Calculated results with some random noise added

YOF in R-3m, interstitial Ca diffusion, rhombohedral, +2 charge state by approximate DFT-HSE06 (remark: In r2SCAN the search met a form with two or more host atoms on other elements' sites, 2.2 eV under the path's top) -> migration barrier for 3D diffusion 3.72 eV
alpha-quartz SiO2 in P3_221, B-on-Si substitution neighboring a C-on-Si substitution (BSi–CSi) by approximate DFT-HSE06 (remark: the host may rearrange around B_Si–C_Si(+1)) -> transition level ε(+/0) measured from the VBM 0.28 eV
C in Fd-3m, Mg on C's site next to a vacancy of C by approximate DFT-HSE06 -> transition level ε(-/2-) measured from the VBM 3.05 eV
HfZrO4 in Pc, interstitial Be diffusion, ordered ferroelectric, +2 charge state by approximate DFT-r2SCAN -> energy barrier for migration along [1 0 0] 0.96 eV
hafnon (HfSiO4), oxygen divacancy (VO–VO) by approximate DFT-HSE06 -> complex binding energy for V_O^{0} + V_O^{+} → (V_O–V_O)^{+} (energy cost of separating the pair) 0.54 eV
zincblende BN, C-on-N substitution neighboring a Mg-on-B substitution (CN–MgB) by approximate DFT-HSE06 -> complex binding energy for C_N^{-} + Mg_B^{-} → (C_N–Mg_B)^{2-} (energy cost of separating the pair) -1.88 eV
monoclinic HfO2 in P21/c, C on O's site next to a vacancy of O by approximate DFT-HSE06 (remark: C_O–v_O(+6) may not be converged) -> transition level ε(6+/4+) measured down from the CBM 2.94 eV
rhombohedral LaAlO3, Ca-on-La substitution neighboring a missing O atom (CaLa–VO) by approximate DFT-HSE06 -> transition level ε(+/0) measured from the VBM 4.04 eV
ZnO, Cu-on-Zn substitution neighboring a Zn self-interstitial (Cu_Zn–Zn_i) by approximate DFT-HSE06 -> complex binding energy for EF at the CBM (energy cost of separating the pair) 2.19 eV
cubic Y2O3 in Ia-3, F-on-O substitution neighboring an O self-interstitial (F_O–O_i) by approximate DFT-HSE06 (remark: F_O–O_i(-1) has rearranged away from the named sites) -> complex binding energy for EF at the CBM (energy cost of separating the pair) 0.31 eV
GaP, N-on-P substitution neighboring a Si-on-Ga substitution (NP–SiGa) by approximate DFT-HSE06 -> transition level ε(0/-) measured from the VBM 1.63 eV
Si, substitutional Sn neighboring an interstitial Cr atom (Sn_Si–Cr_i) by approximate DFT-HSE06 -> complex binding energy for neutral defects (energy cost of separating the pair) -0.08 eV
rutile SnO2, missing O atom neighboring an interstitial H atom (V_O–H_i) by approximate DFT-HSE06 (remark: the atom fills the vacancy) -> complex binding energy for V_O^{0} + H_i^{+} → (V_O–H_i)^{+} (energy cost of separating the pair) 1.36 eV
AlN, Be-on-Al substitution neighboring a C-on-N substitution (BeAl–CN) by approximate DFT-HSE06 -> complex binding energy for Be_Al^{-} + C_N^{0} → (Be_Al–C_N)^{-} (energy cost of separating the pair) 0.42 eV
rutile GeO2, F-on-O substitution neighboring a missing Ge atom (FO–VGe) by approximate DFT-HSE06 (remark: the host may rearrange around F_O–v_Ge(0); F_O–v_Ge can rearrange into a lower defect) -> transition level ε(0/2-) measured from the VBM 1.85 eV
CuAu-I ordered InGaAs2 in P-4m2, S on As's site next to interstitial H, an ordered alloy by approximate DFT-HSE06 -> complex binding energy for EF at the CBM (energy cost of separating the pair) 0.42 eV